Surrogate-model predictions

| Compound | Method | Remark | Work of separation [J/m²] |
|---|---|---|---|
| I4/mmm MoSi2(101) on Pm-3m Pd3Sn(100) | ML-r2SCAN+rVV10 | - | 4.02 |
| PbS (111) (Fm-3m) covered by TaC (100) (Fm-3m) | ML-r2SCAN+rVV10 | this method failed a lab check: work of separation | 0.58 |
| La (111) in contact with Ni2B (101) | ML-r2SCAN+rVV10 | this method has passed no lab check, and failed one on pairs that react | 3.65 |
| Pr2O2S (01-11) (P-3m1) covered by FePt (001) (P4/mmm) | ML-r2SCAN+rVV10 | this method failed a lab check: work of separation | 1.89 |
| Ge (100) (Fd-3m) covered by W (100) (Im-3m) | ML-r2SCAN+rVV10 | this method failed a lab check: work of separation | 3.59 |
| TbZn (110) (Pm-3m) covered by Tb (10-10) (P63/mmc) | ML-r2SCAN+rVV10 | - | 1.84 |
| P213 CoSi(100) on Fd-3m ZnRh2O4(100) | ML-r2SCAN+rVV10 | this method failed a lab check: work of separation | 2.97 |
| Mo2B (001) (I4/mcm) covered by NiSb (10-11) (P63/mmc) | ML-r2SCAN+rVV10 | - | 3.64 |
| W (111) (Im-3m) covered by MoC (10-11) (P-6m2) | ML-r2SCAN+rVV10 | - | 5.64 |
| Ti5Si4 (001) (P41212) covered by LuPd (100) (Pm-3m) | ML-r2SCAN+rVV10 | - | 3.27 |
| MnIr (101) (P4/mmm) covered by Pt3Ge (211) (I4/mcm) | ML-r2SCAN+rVV10 | - | 3.86 |
| Cr3C (010) (Pnma) covered by CoPt (101) (P4/mmm) | ML-r2SCAN+rVV10 | - | 5.49 |